Output of a DFT surrogate for materials that may not exist (not first-principles results):

At the ML-DFT (r2SCAN) level, Ac2BeO4 (P21/c) (remark: without LO-TO splitting) shows a highest phonon wavenumber at q = 0 (without LO–TO splitting) of 801 1/cm. At the ML-r²SCAN+rVV10 level, gallium arsenide (110) (F-43m) covered by RbYS2(0001) (R-3m) (remark: this method failed a lab check) shows an ideal work of separation of 0.2 J/m². According to ML-r²SCAN with hybrid band edges, amorphous AlSmO3 on monolayer WS2 (remark: a learned potential made the glass; this method failed a lab check; 4f levels left out) has a conduction-band offset ΔEc (barrier for electrons) of 2.8 eV. According to ML-r²SCAN+rVV10, Sn(100) on B-ended AlB2(0001) (aluminium diboride structure) (remark: this method failed a lab check) has an ideal work of separation of 1.4 J/m². According to ML-HSE06 + spin-orbit coupling, the Zn0.5Mg0.5S0.125Se0.875/gallium phosphide heterojunction, coherently strained to (001)-oriented Al0.5Ga0.5P (remark: this method failed a lab check) has an Ev(first layer) - Ev(second layer) of -0.7 eV. At the ML-r²SCAN+rVV10 with HSE06 band edges level, the zirconium carbide (100)/monolayer gallium telluride junction (remark: this method failed a lab check) shows an n-type SBH of 0.5 eV. At the ML-r²SCAN+rVV10 level, Fr3Cs4H3IBr3 (P1) shows a formation energy of -1.2 eV/atom. At the ML-r²SCAN with hybrid band edges level, amorphous Ta0.9Be0.1O2.35 on 4H-SiC (remark: a learned potential made the glass; this method failed a lab check) shows a conduction-band offset ΔEc (barrier for electrons) of 0.3 eV. According to ML-DFT (r2SCAN), Zn3Co2IrRh3 (P-4m2) has a bulk resistivity at room temperature of 14 μΩ-cm. According to ML-DFT (r2SCAN), the Ca3Hg8Ge4(116) surface (I4/mmm) has a vacuum work function of 4.0 eV. According to ML-r²SCAN+U+rVV10, GeTa2F12 (R3) (remark: without LO-TO splitting) has a highest phonon wavenumber at q = 0 (without LO–TO splitting) of 721 1/cm. At the ML-r²SCAN+rVV10 level, bilayer In2Se (remark: this method failed a lab check) shows a W_sep of 0.41 J/m². According to ML-DFT (r2SCAN), the Pd4Ge3Al2(107) surface (I4/mmm) has a surface energy γ of 0.9 J/m². According to ML-DFT (r2SCAN), rubidium difluorophosphate (Pnma) has a CBM effective mass of 0.6 mₑ. At the ML-DFT (r2SCAN) level, the (201) surface of HgSc2F8 (C2) shows an ionisation energy of 9.2 eV. According to ML-DFT (r2SCAN), the Tb4Sc9Si2S11(10-17) surface (R3) has a vacuum work function of 2.9 eV.